Estimates for ideal, clean interfaces

Compound  Theory  Remark  Interfacial work of separation [J m⁻²]
Ti3AlC(100) [Pm-3m] deposited on PrHg(100) [Pm-3m]  ML-predicted r2SCAN+rVV10  -  2.43
Pd(001) on CdF2(110) (fluorite structure)  ML-predicted r2SCAN+rVV10  this method failed a lab check: a work of adhesion's change between two substrates  1.19
PrH2(110) [Fm-3m] deposited on HfH2(112) [I4/mmm]  ML-predicted r2SCAN+rVV10  -  1.6
I4/mcm Co2B(101) on Fm-3m Al(110)  ML-predicted r2SCAN+rVV10  -  4.13
Ti3AlC(100) [Pm-3m] deposited on TaN(10-10) [P-62m]  ML-predicted r2SCAN+rVV10  -  3.99
ScTe(10-13) [P63/mmc] deposited on CuAl(001) [C2/m]  ML-predicted r2SCAN+rVV10  -  2.19
ZrO2(100) [Pca21] deposited on Ar(110) [Fm-3m]  ML-predicted r2SCAN+rVV10  -  0.2
Ag(110) [Fm-3m] deposited on CdSe(11-20) [P63mc]  ML-predicted r2SCAN+rVV10  this method failed a lab check: work of separation  0.86
Pm(0001) [P63/mmc] deposited on Zr3Te(101) [I-4]  ML-predicted r2SCAN+rVV10  -  2.15
Po(100) [Pm-3m] deposited on SrTiO3(110) [Pm-3m]  ML-predicted r2SCAN+rVV10  this method failed a lab check: work of separation  0.5
Ni3P(110) [I-4] deposited on Hf3AlN(021) [Cmcm]  ML-predicted r2SCAN+rVV10  -  4.01
SrZnF4(001) [I41/a] deposited on KZnF3(100) [Pm-3m]  ML-predicted r2SCAN+rVV10  -  0.73
R-3c Al2O3(01-12) on R-3c FeBO3(10-11)  ML-predicted r2SCAN+rVV10  -  1.51
ZnO(11−20) covered by NiAl(110)  ML-predicted r2SCAN+rVV10  this method failed a lab check: a work of adhesion's change between two substrates  1.52
ZrGe2(010) [Cmcm] deposited on HgF2(100) [Fm-3m]  ML-predicted r2SCAN+rVV10  this method failed a lab check: work of separation  3.91
Si3N4(10-10) [P31c] deposited on CaZrO3(100) [Pnma]  ML-predicted r2SCAN+rVV10  -  3.66